The numbers that follow are not calculations or measurements: all are machine-learned estimates of what the specified method would give. Some random noise has been added.

Based on ML-estimated HSE06, the binding energy (drop in energy from two distant neutral defects to one neutral pair) for N on the O sublattice next to an extra Zn atom between lattice sites in rock-salt MgO is estimated at 5.4 eV.
In ML-estimated HSE06, the binding energy (neutral pair relative to its separate neutral parts, positive if bound) associated with an adsorbed Ti atom trapped at a vacancy left by a missing Se atom in monolayer WSe2 is 3.1 eV.
The short answer is that the ML-estimated HSE06 pairing energy (isolated neutral defects minus neutral pair, positive if bound) for the Ga monovacancy adjacent to a single vanadium atom replacing Ga in GaN (P63mc) is 4.1 eV.
The ML-estimated HSE06 result for the neutral complex binding energy of WSe2 (P63/mmc) with a single Ru atom replacing W sitting right next to an interstitial W atom is 2.28 eV.
System: Ca at a site normally held by Al immediately neighbouring the Si-on-O substitution in α-Al2O3; functional: ML-estimated HSE06; neutral-pair binding energy (positive when the pair is more stable than its separate neutral parts): 1.5 eV.
For a defect pair in Y2O3 with Zr occupying one Y site next to Bi substituting for O, we find the ML-estimated HSE06 complex binding energy (sum of the two neutral formation energies minus that of the neutral pair) to be about 3.0 eV.
The short answer is that the ML-estimated HSE06 pairing energy (isolated neutral defects minus neutral pair, positive if bound) for the first-neighbour pair formed by Hf on the Zn sublattice and the Fe_Zn substitutional defect in zinc-blende ZnSe is 1.1 eV.
The ML-estimated HSE06 binding energy (separated minus paired, all defects neutral) for a single Ni interstitial in the first coordination shell of Te substituting for As in In0.5Ga0.5As, with In and Ga in alternate (001) planes (the real alloy is mostly random) is 0.3 eV.
Modelling an extra B atom between lattice sites immediately neighbouring Si substituting for O in ZrO2 with ML-estimated HSE06, one finds that the complex binding energy (sum of the two neutral formation energies minus that of the neutral pair) is about 1.7 eV.
Applied to the 1NN complex of Au at an interstitial site with Ga on the Al sublattice in zinc-blende AlAs, ML-estimated HSE06 gives the complex binding energy (sum of the two neutral formation energies minus that of the neutral pair) as about 0.24 eV.
